Cs3NaMgNiSn2 [P-1, triclinic] / ML-r²SCAN shifted to the HSE06 gap / predicted excess of the optical onset over the energy gap: 0.25 eV
Fr4NaSr2OsCl16 [C2, monoclinic] / ML-r²SCAN+rVV10 shifted to the HSE06 gap / predicted excess of the optical onset over the energy gap: 0.12 eV
KB18N18(N3) [Pm, monoclinic] / ML-r²SCAN+rVV10 shifted to the HSE06 gap / predicted excess of the optical onset over the energy gap: 0.63 eV
Ge26H34N4O10 [P-1] / ML-r²SCAN+rVV10 shifted to the HSE06 gap / predicted excess of the optical onset over the energy gap: 0.15 eV